Properties predicted by machine learning for materials that may not exist (not first-principles results):

When amorphous SiO2/HfO2 with a mixed-oxide dipole layer (75% Nd, 25% V) is calculated with ML-r2SCAN (remark: a learned potential made the glass; this method failed a lab check; the HfO2 is largely crystalline), the shift in threshold voltage is -0.436 V.

When amorphous SiO2/HfO2 with a mixed-oxide dipole layer (75% P, 25% In) is calculated with ML-r2SCAN (remark: a learned potential made the glass; this method failed a lab check; the HfO2 is largely crystalline), the shift in threshold voltage is -0.386 V.

We ran ML-r2SCAN on amorphous SiO2/HfO2 with an oxide layer of 50% Ba and 50% Sn (remark: a learned potential made the glass; this method failed a lab check; the HfO2 is largely crystalline) and found that its shift in threshold voltage is -0.796 V.

We ran ML-r2SCAN on amorphous SiO2/HfO2 with an oxide layer of 75% Ra and 25% Zr (remark: a learned potential made the glass; this method failed a lab check; the HfO2 is largely crystalline) and found that its shift in threshold voltage is -0.923 V.

When amorphous SiO2/HfO2 with a mixed-oxide dipole layer (50% Mg, 50% Sr) is calculated with ML-r2SCAN (remark: a learned potential made the glass; this method failed a lab check; the HfO2 is largely crystalline), the shift in threshold voltage is -0.820 V.

We ran ML-r2SCAN on amorphous SiO2/HfO2 with a mixed-oxide dipole layer (75% Tc, 25% Sr) (remark: a learned potential made the glass; this method failed a lab check; the HfO2 is largely crystalline) and found that its shift in threshold voltage is -0.530 V.

We ran ML-r2SCAN on a-SiO2/a-HfO2 (Sc oxide layer) (remark: a learned potential made the glass; this method failed a lab check; the HfO2 is largely crystalline) and found that its shift in threshold voltage is -0.118 V.

When an amorphous SiO2/HfO2 gate stack with 10.9×10¹⁴ cations/cm² in its NdO_x dipole layer is calculated with ML-r2SCAN (remark: a learned potential made the glass; this method failed a lab check; the HfO2 is largely crystalline), the shift in threshold voltage is -0.574 V.

We ran ML-r2SCAN on amorphous SiO2/HfO2 with a mixed-oxide dipole layer (75% V, 25% Ba) (remark: a learned potential made the glass; this method failed a lab check; the HfO2 is largely crystalline) and found that its shift in threshold voltage is -0.594 V.

When amorphous SiO2/HfO2 with a mixed-oxide dipole layer (75% Ho, 25% In) is calculated with ML-r2SCAN (remark: a learned potential made the glass; this method failed a lab check; the HfO2 is largely crystalline), the shift in threshold voltage is -0.281 V.

When amorphous SiO2/HfO2 with a mixed-oxide dipole layer (50% Cs, 50% Sn) is calculated with ML-r2SCAN (remark: a learned potential made the glass; this method failed a lab check; the HfO2 is largely crystalline), the shift in threshold voltage is -1.172 V.

We ran ML-r2SCAN on amorphous SiO2/HfO2 with an oxide layer of 50% Mg and 50% P (remark: a learned potential made the glass; this method failed a lab check; the HfO2 is largely crystalline) and found that its shift in threshold voltage is -0.319 V.

When an amorphous SiO2/HfO2 gate stack with 3.6×10¹⁴ cations/cm² in its PaO_x dipole layer is calculated with ML-r2SCAN (remark: a learned potential made the glass; this method failed a lab check; the HfO2 is largely crystalline), the shift in threshold voltage is -0.213 V.

When amorphous SiO2/HfO2 with a mixed-oxide dipole layer (75% P, 25% V) is calculated with ML-r2SCAN (remark: a learned potential made the glass; this method failed a lab check; the HfO2 is largely crystalline), the shift in threshold voltage is -0.457 V.

We ran ML-r2SCAN on amorphous SiO2/HfO2 with an oxide layer of Ga, at 3.6×10¹⁴ cations/cm² (remark: a learned potential made the glass; this method failed a lab check; the HfO2 is largely crystalline) and found that its shift in threshold voltage is 0.134 V.

We ran ML-r2SCAN on amorphous SiO2/HfO2 with an oxide layer of 75% Na and 25% Ti (remark: a learned potential made the glass; this method failed a lab check; the HfO2 is largely crystalline) and found that its shift in threshold voltage is -1.326 V.

When amorphous SiO2/HfO2 with a mixed-oxide dipole layer (75% Sc, 25% B) is calculated with ML-r2SCAN (remark: a learned potential made the glass; this method failed a lab check; the HfO2 is largely crystalline), the shift in threshold voltage is -0.127 V.

When amorphous SiO2/HfO2 with a mixed-oxide dipole layer (75% B, 25% Ca) is calculated with ML-r2SCAN (remark: a learned potential made the glass; this method failed a lab check; the HfO2 is largely crystalline), the shift in threshold voltage is -0.463 V.

We ran ML-r2SCAN on amorphous SiO2/HfO2 with an oxide layer of 50% Ag and 50% Dy (remark: a learned potential made the glass; this method failed a lab check; the HfO2 is largely crystalline) and found that its shift in threshold voltage is -0.835 V.

We ran ML-r2SCAN on amorphous SiO2/HfO2 with a mixed-oxide dipole layer (75% P, 25% Nb) (remark: a learned potential made the glass; this method failed a lab check; the HfO2 is largely crystalline) and found that its shift in threshold voltage is -0.473 V.

We ran ML-r2SCAN on amorphous SiO2/HfO2 with a mixed-oxide dipole layer (75% C, 25% Pa) (remark: a learned potential made the glass; this method failed a lab check; the HfO2 is largely crystalline) and found that its shift in threshold voltage is -0.517 V.

When amorphous SiO2/HfO2 with a mixed-oxide dipole layer (75% Ca, 25% Ac) is calculated with ML-r2SCAN (remark: a learned potential made the glass; this method failed a lab check; the HfO2 is largely crystalline), the shift in threshold voltage is -0.830 V.

When a-SiO2/a-HfO2 (V oxide layer) is calculated with ML-r2SCAN (remark: a learned potential made the glass; this method failed a lab check; the HfO2 is largely crystalline), the shift in threshold voltage is -0.233 V.

When amorphous SiO2/HfO2 with a mixed-oxide dipole layer (75% Dy, 25% In) is calculated with ML-r2SCAN (remark: a learned potential made the glass; this method failed a lab check; the HfO2 is largely crystalline), the shift in threshold voltage is -0.316 V.